Estimated by a model fitted to DFT

Crystal; Theory; Remark; Interfacial work of separation [J/m²]
R3̄m RbNdO₂ (0001)/I4₁/amd CaCrO₄ (100); estimated r²SCAN+rVV10; -; 0.7
Pm-3m CuAu3(100) on Pnnm In4Se3(010); estimated r²SCAN+rVV10; this method failed a lab check: work of separation; 0.9
ZnTiO₃ (0001) (ilmenite structure) with a Ca (111) overlayer; estimated r²SCAN+rVV10; this method failed a lab check: a work of adhesion's change between two substrates; 2.2
Pnnm Zr₂Se (010)/I4₁/amd Sn (101); estimated r²SCAN+rVV10; -; 2.2
Pm3̄m Sc₃InN (110)/Pmn2₁ WTe₂ (001); estimated r²SCAN+rVV10; -; 1.5
Fm3̄m Th (110)/Fm3̄m Al (110); estimated r²SCAN+rVV10; -; 2.5
Fd3̄m NdPt₂ (100)/I4₁md NbP (001); estimated r²SCAN+rVV10; -; 3.7
Fm3̄m Co₂FeAl (100)/P6₃/mmc Mg (0001); estimated r²SCAN+rVV10; -; 3
I222 Ag₂BaSnS₄ (001)/P6₃mc CdS (112̄0); estimated r²SCAN+rVV10; -; 0.7
Pm3̄m TiIr₃ (110)/Fm3̄m RbI (110); estimated r²SCAN+rVV10; this method failed a lab check: work of separation; 0.6
F4̄3m InAs (100)/P4/nmm SnO (001); estimated r²SCAN+rVV10; -; 0.3
F4̄3m CdSe (110)/P1̄ HfZrO₄ (001) [baddeleyite (001)]; estimated r²SCAN+rVV10; -; 0.6
Cmcm LaRh (010)/P6₃/mmc Ti (101̄0); estimated r²SCAN+rVV10; -; 2.7
Pmmn RuB₂ (100)/P2₁/c NdSe₂ (102̄); estimated r²SCAN+rVV10; this method failed a lab check: work of separation; 1.8
TaB (101) (CrB structure) with a Cu (111) overlayer; estimated r²SCAN+rVV10; this method has passed no lab check, and failed one on pairs that react; 3.3
Pnma Fe₃C (010)/P3̄m1 NiTe₂ (0001); estimated r²SCAN+rVV10; -; 2.3
Pnma Ir₂Si (001)/Fm3̄m Cs₂GeF₆ (111); estimated r²SCAN+rVV10; this method failed a lab check: work of separation; 0.4
P4₂/mnm MoO₂ (001)/Fm3̄m Cs₂TeBr₆ (100); estimated r²SCAN+rVV10; this method failed a lab check: work of separation; 0.4
NiAl(110) on MgSiN2(100) (β-NaFeO2 structure); estimated r²SCAN+rVV10; this method failed its lab check; 1.8
Sc(0001) on ZnAl2O4(001) (spinel structure); estimated r²SCAN+rVV10; this method failed a lab check: a work of adhesion's change between two substrates; 1.9
Zn(0001) on WO3(001) (monoclinic tungsten trioxide structure); estimated r²SCAN+rVV10; this method failed a lab check: a work of adhesion's change between two substrates; 0.6
Si-terminated W₅Si₃ (110) (W5Si3 structure) with a Re (0001) overlayer; estimated r²SCAN+rVV10; this method has passed no lab check, and failed one on pairs that react; 4.3
MoSi-terminated Mo₃Si (001) (A15 structure) with an Ir (001) overlayer; estimated r²SCAN+rVV10; this method has passed no lab check, and failed one on pairs that react; 5.4
Fm-3m Al(100) on P-3m1 Ag2F(10-10); estimated r²SCAN+rVV10; -; 2.3